NaLa<sub>3</sub>N [#221] | ML-r2SCAN | cohesive energy E<sub>c</sub>: 4.0 eV/atom